| compound | method | remark | result |
|---|---|---|---|
| In0.5625Ga0.4375As/AlAs0.375Sb0.625 on ZnTe(110) | ML-HSE06 + SOC | this method failed a lab check | E<sub>v</sub>(In<sub>0.5625</sub>Ga<sub>0.4375</sub>As) - E<sub>v</sub>(AlAs<sub>0.375</sub>Sb<sub>0.625</sub>) 0.0 eV |
| Zn0.375Cd0.625Se/InAs0.4375P0.5625 on Ge(110) | ML-HSE06 + SOC | this method failed a lab check | E<sub>v</sub>(Zn<sub>0.375</sub>Cd<sub>0.625</sub>Se) - E<sub>v</sub>(InAs<sub>0.4375</sub>P<sub>0.5625</sub>) -0.7 eV |
| interface of In<sub>0.375</sub>Ga<sub>0.625</sub>Sb with In<sub>0.25</sub>Al<sub>0.375</sub>Ga<sub>0.375</sub>Sb on Si<sub>0.03125</sub>Ge<sub>0.96875</sub>(001) | ML-HSE06 + SOC | this method failed a lab check | E<sub>v</sub>(In<sub>0.375</sub>Ga<sub>0.625</sub>Sb) - E<sub>v</sub>(In<sub>0.25</sub>Al<sub>0.375</sub>Ga<sub>0.375</sub>Sb) 0.2 eV |
| interface of Zn<sub>0.9375</sub>Mg<sub>0.0625</sub>Se with AlAs on GaSb(110) | ML-HSE06 + SOC | this method failed a lab check | E<sub>v</sub>(Zn<sub>0.9375</sub>Mg<sub>0.0625</sub>Se) - E<sub>v</sub>(AlAs) -0.5 eV |
| In0.5Ga0.5Sb/In0.125Al0.625Ga0.25As0.5Sb0.5 on InP(110) | ML-HSE06 + SOC | this method failed a lab check | E<sub>v</sub>(In<sub>0.5</sub>Ga<sub>0.5</sub>Sb) - E<sub>v</sub>(In<sub>0.125</sub>Al<sub>0.625</sub>Ga<sub>0.25</sub>As<sub>0.5</sub>Sb<sub>0.5</sub>) 0.9 eV |
| interface of In<sub>0.8125</sub>Ga<sub>0.1875</sub>As with Al<sub>0.75</sub>Ga<sub>0.25</sub>Sb on AlAs<sub>0.1875</sub>Sb<sub>0.8125</sub>(001) | ML-HSE06 + SOC | this method failed a lab check | E<sub>v</sub>(In<sub>0.8125</sub>Ga<sub>0.1875</sub>As) - E<sub>v</sub>(Al<sub>0.75</sub>Ga<sub>0.25</sub>Sb) -0.3 eV |
| Sn/AlAs0.25P0.75 on GaAs(110) | ML-HSE06 + SOC | this method failed a lab check | E<sub>v</sub>(Sn) - E<sub>v</sub>(AlAs<sub>0.25</sub>P<sub>0.75</sub>) 1.6 eV |
| interface of In<sub>0.5</sub>Al<sub>0.5</sub>As<sub>0.9375</sub>Sb<sub>0.0625</sub> with In<sub>0.5625</sub>Al<sub>0.3125</sub>Ga<sub>0.125</sub>As<sub>0.8125</sub>Sb<sub>0.1875</sub> on InP(001) | ML-HSE06 + SOC | this method failed a lab check | E<sub>v</sub>(In<sub>0.5</sub>Al<sub>0.5</sub>As<sub>0.9375</sub>Sb<sub>0.0625</sub>) - E<sub>v</sub>(In<sub>0.5625</sub>Al<sub>0.3125</sub>Ga<sub>0.125</sub>As<sub>0.8125</sub>Sb<sub>0.1875</sub>) -0.3 eV |
| interface of In<sub>0.9375</sub>Ga<sub>0.0625</sub>As with In<sub>0.0625</sub>Al<sub>0.3125</sub>Ga<sub>0.625</sub>Sb on GaSb(001) | ML-HSE06 + SOC | this method failed a lab check | E<sub>v</sub>(In<sub>0.9375</sub>Ga<sub>0.0625</sub>As) - E<sub>v</sub>(In<sub>0.0625</sub>Al<sub>0.3125</sub>Ga<sub>0.625</sub>Sb) -0.5 eV |
| interface of AlAs<sub>0.5625</sub>P<sub>0.4375</sub> with In<sub>0.375</sub>Ga<sub>0.625</sub>P on MgS<sub>0.8125</sub>Te<sub>0.1875</sub>(110) | ML-HSE06 + SOC | this method failed a lab check | E<sub>v</sub>(AlAs<sub>0.5625</sub>P<sub>0.4375</sub>) - E<sub>v</sub>(In<sub>0.375</sub>Ga<sub>0.625</sub>P) -0.3 eV |
| Al0.875Ga0.125Sb/In0.375Ga0.625Sb on InP(001) | ML-HSE06 + SOC | this method failed a lab check | E<sub>v</sub>(Al<sub>0.875</sub>Ga<sub>0.125</sub>Sb) - E<sub>v</sub>(In<sub>0.375</sub>Ga<sub>0.625</sub>Sb) -0.5 eV |
| interface of Al<sub>0.5</sub>Ga<sub>0.5</sub>N with In<sub>0.25</sub>Al<sub>0.75</sub>N on AlN(0001) | ML-HSE06 + SOC | this method failed a lab check | E<sub>v</sub>(Al<sub>0.5</sub>Ga<sub>0.5</sub>N) - E<sub>v</sub>(In<sub>0.25</sub>Al<sub>0.75</sub>N) -0.3 eV |
| interface of In<sub>0.9375</sub>Ga<sub>0.0625</sub>As with InP on AlSb(001) | ML-HSE06 + SOC | this method failed a lab check | E<sub>v</sub>(In<sub>0.9375</sub>Ga<sub>0.0625</sub>As) - E<sub>v</sub>(InP) 0.2 eV |
| interface of In<sub>0.5</sub>Ga<sub>0.5</sub>As<sub>0.3125</sub>P<sub>0.6875</sub> with In<sub>0.125</sub>Al<sub>0.875</sub>P on GaAs(001) | ML-HSE06 + SOC | this method failed a lab check | E<sub>v</sub>(In<sub>0.5</sub>Ga<sub>0.5</sub>As<sub>0.3125</sub>P<sub>0.6875</sub>) - E<sub>v</sub>(In<sub>0.125</sub>Al<sub>0.875</sub>P) 0.6 eV |
| interface of Zn<sub>0.1875</sub>Cd<sub>0.8125</sub>Se with GaSb on CdS<sub>0.125</sub>Se<sub>0.875</sub>(001) | ML-HSE06 + SOC | this method failed a lab check | E<sub>v</sub>(Zn<sub>0.1875</sub>Cd<sub>0.8125</sub>Se) - E<sub>v</sub>(GaSb) -1.4 eV |
| interface of Al<sub>0.125</sub>Ga<sub>0.875</sub>As with Al<sub>0.625</sub>Ga<sub>0.375</sub>As<sub>0.75</sub>Sb<sub>0.25</sub> on GaP(001) | ML-HSE06 + SOC | this method failed a lab check | E<sub>v</sub>(Al<sub>0.125</sub>Ga<sub>0.875</sub>As) - E<sub>v</sub>(Al<sub>0.625</sub>Ga<sub>0.375</sub>As<sub>0.75</sub>Sb<sub>0.25</sub>) -0.2 eV |